A fitted model's guesses for real and hypothetical materials.

Crystal & Theory & Remark & Young's modulus [GPa] \\
\hline
a-Y0.89Lu0.11O0.6N0.6 & ML-r2SCAN+rVV10 & a learned potential made the glass & 103 \\
amorphous Zn43Ge31In18Al8 oxide & ML-r2SCAN+rVV10 & a learned potential made the glass & 90 \\
amorphous 69B2O3-17Al2O3-14Y2O3 (mol%) & ML-r2SCAN+rVV10 & a learned potential made the glass & 65 \\
a-W43Sb9Se48 & ML-r2SCAN+rVV10 & a learned potential made the glass & 58 \\
Si-Ca-O-N glass (cation ratio Si:Ca = 73:27, N/(N+O) = 0.05) & ML-r2SCAN+rVV10 & a learned potential made the glass & 72 \\
amorphous Si75Ti25 oxynitride with 64% N & ML-r2SCAN+rVV10 & a learned potential made the glass & 169 \\
amorphous 42.4TiO2–36.4ZrO2–15.2Al2O3–6.1La2O3 (mol%) & ML-r2SCAN+rVV10 & a learned potential made the glass & 127 \\
a-Fe32Si68 (2.698 g/cm3) & ML-r2SCAN+rVV10 & a learned potential made the glass & 191 \\
amorphous 48.1Ta2O5–51.9SiO2 (mol%) & ML-r2SCAN+rVV10 & a learned potential made the glass & 79 \\
amorphous Zr51La25Hf16Sr8 oxide & ML-r2SCAN+rVV10 & a learned potential made the glass & 112 \\
a-Ge0.71La0.23B0.06O0.947N0.605 & ML-r2SCAN+rVV10 & a learned potential made the glass & 87 \\
amorphous 79GeO2-21BaO (mol%) & ML-r2SCAN+rVV10 & a learned potential made the glass & 52.4 \\
amorphous Ge26Si11Te55In8 & ML-r2SCAN+rVV10 & a learned potential made the glass & 24.8 \\
a-In20Sb3Te68S9 & ML-r2SCAN+rVV10 & a learned potential made the glass & 22.9 \\
a-As17Ge38Te23S22 & ML-r2SCAN+rVV10 & a learned potential made the glass & 29.4 \\
amorphous 70.7SiO2–22B2O3–7.3SrO (mol%) & ML-r2SCAN+rVV10 & a learned potential made the glass & 47.1 \\
a-Ga0.53Zr0.27Al0.2O1.293N0.228 & ML-r2SCAN+rVV10 & a learned potential made the glass & 129 \\
amorphous Au65Pb35 oxide & ML-r2SCAN+rVV10 & a learned potential made the glass & 37.8 \\
amorphous 50.5ZrO2–27.5HfO2–9.9Y2O3–12.1TiO2 (mol%) & ML-r2SCAN+rVV10 & a learned potential made the glass & 136 \\
amorphous Si7S3Se90 & ML-r2SCAN+rVV10 & a learned potential made the glass & 11.4 \\
amorphous Co51Si24Al13Hf12 alloy & ML-DFT-r2SCAN & a learned potential made the glass; the modulus is about 15% above a fully relaxed glass's & 175 \\
amorphous 66.7SiO2–16Nb2O5–12Al2O3–5.3Ta2O5 (mol%) & ML-r2SCAN+rVV10 & a learned potential made the glass & 66 \\
a-H42B32Mg12C14 (1.964 g/cm3) & ML-r2SCAN+rVV10 & a learned potential made the glass & 131 \\
amorphous 34.8Y2O3–55.1SiO2–10.1Ta2O5 (mol%) & ML-r2SCAN+rVV10 & a learned potential made the glass & 95 \\
a-Al0.67Zr0.2Y0.09La0.04O0.702N0.598 & ML-r2SCAN+rVV10 & a learned potential made the glass & 156 \\
amorphous Sn68Co23Y9 oxide & ML-r2SCAN+rVV10 & a learned potential made the glass & 124 \\
amorphous La71Sc23Lu6 oxide & ML-r2SCAN+rVV10 & a learned potential made the glass & 88 \\
amorphous 58SiO2-42ZrO2 (mol%) & ML-r2SCAN+rVV10 & a learned potential made the glass & 80 \\
amorphous Fe61B28Co11 & ML-DFT-r2SCAN & a learned potential made the glass; the modulus is about 15% above a fully relaxed glass's & 198 \\
amorphous Fe39Ni55B6 alloy & ML-DFT-r2SCAN & a learned potential made the glass; the modulus is about 15% above a fully relaxed glass's & 133 \\
amorphous 43TeO2-37TiO2-20SiO2 (mol%) & ML-r2SCAN+rVV10 & a learned potential made the glass & 62 \\
amorphous Co55Ta45 oxide & ML-r2SCAN+rVV10 & a learned potential made the glass & 94 \\